Machine-learning estimates, not calculations

crystal & symmetry & system & theory & remark & result \\
\hline
monoclinic ZrO2 & - & Be_i-Cr_i complex & ML-HSE06 & shallow levels aren't counted & position of the +4/+3 level above the VBM 2.45 eV \\
silicon & - & complex of the As-on-Si substitution and one Pd atom in place of a host Si atom at nearest-neighbour separation & surrogate HSE06 & - & pair binding energy (As_Si(+1) + Pd_Si(-1) → As_Si–Pd_Si(0)) 0.77 eV \\
InGaZnO4 & P2/m & complex of Ge on the In site and interstitial K, an ordered alloy & ML-predicted HSE06 & - & binding energy when E_F lies at the conduction band's bottom -0.25 eV \\
wurtzite AlN & - & V_N vacancy next to an extra, interstitial iron atom & estimated HSE06 & shallow levels aren't counted & thermodynamic charge transition level (+2/+1) from the valence band 2.28 eV \\
cubic Sc2O3 & Ia-3 & Na on Sc's site next to interstitial C & surrogate HSE06 & shallow levels aren't counted & E(-1/-2) − E_VBM 3.82 eV \\
orthorhombic Si2N2O & - & Ge on Si's site next to Ta on Si's site & ML-predicted HSE06 & - & binding energy of the pair in charge state -2 0.97 eV \\
zinc-blende SiGe & - & nearest-neighbor pair of a C interstitial and substitutional Sn on the Ge sublattice, an ordered alloy & ML-predicted HSE06 & shallow levels aren't counted & transition level above valence band (0/-1) 0.92 eV \\
monoclinic HfO2 & - & Re_Hf substitutional defect in the first coordination shell of the H_i defect & surrogate HSE06 & - & reaction energy gain for Re_Hf(0) + H_i(-1) → Re_Hf–H_i(-1) 0.42 eV \\
Ge & - & 0 state of mobile interstitial Si, diamond-cubic & estimated r2SCAN & - & long-range migration barrier 0.63 eV \\
zinc-blende GaAs & - & single Ga vacancy immediately neighbouring one W atom in place of a host Ga atom & ML-estimated HSE06 & - & binding energy with pair and constituents neutral 2.48 eV \\
zircon (ZrSiO4) & - & Ga on Zr's site next to Mg on Si's site & ML-HSE06 & - & association energy for Ga_Zr(0) + Mg_Si(+1) → Ga_Zr–Mg_Si(+1) 1.36 eV \\
rutile GeO2 & - & substitutional Na on the Ge site directly beside Sc at a site normally held by Ge & ML-estimated HSE06 & - & complex binding energy for total charge -3 -0.34 eV \\
NiSi & - & Sn on Si moving with a neighbouring V_Si, orthorhombic & ML-estimated r2SCAN & - & migration barrier 1.87 eV \\
alpha-Al2O3 & R-3c & single N interstitial in the first coordination shell of a single Be interstitial & ML-predicted HSE06 & - & association energy for Be_i(+2) + N_i(+2) → Be_i–N_i(+4) -1.09 eV \\
zinc-blende BAs & - & Ca_B-P_As pair & ML-estimated HSE06 & - & binding energy of the complex formed via Ca_B(+1) + P_As(0) → Ca_B–P_As(+1) 0.73 eV \\
wurtzite ZnO & P63mc & complex of a Sb atom occupying a Zn site and interstitial H & surrogate HSE06 & - & pair binding energy (Sb_Zn(+1) + H_i(+1) + 2 e⁻ → Sb_Zn–H_i(0)) 0.1 eV \\
4H-SiC & - & first-neighbour pair formed by a single Cl interstitial and a single Ti atom replacing Si & ML-HSE06 & - & charge-conserving binding energy for Ti_Si(0) + Cl_i(+1) → Ti_Si–Cl_i(+1) 0.92 eV \\
litharge-type SnO & - & Zr in interstitial configuration [+4] & surrogate r2SCAN & - & long-range migration barrier 1.36 eV \\
β-Ga2O3 & - & Ni_i interstitial beside aluminum replacing a gallium atom & surrogate HSE06 & - & binding energy at E_F = the host's own trapped hole's level 0.01 eV \\
wurtzite BeO & P63mc & 1NN complex of a single H interstitial with S substituting for O & ML-HSE06 & - & reaction energy gain for S_O(+2) + H_i(+1) → S_O–H_i(+3) -1.01 eV \\
wurtzite GaN & P63mc & Be_Ga substitution next to nitrogen on the gallium site & ML-HSE06 & shallow levels aren't counted & transition level above valence band (0/-1) 2.24 eV \\
bulk 2H-MoS2 & - & Ca on Mo's site next to Se on S's site & surrogate HSE06 & - & neutral complex dissociation energy 0.24 eV \\
zinc-blende ZnS & - & Te atom at an interstitial site carrying total charge 0 & estimated HSE06 & - & migration barrier 0.77 eV \\
β-Si3N4 & - & Hf_Si substitutional defect paired with substitutional P on the Si site at nearest-neighbour distance & ML-HSE06 & - & E_B (neutral) 0.95 eV \\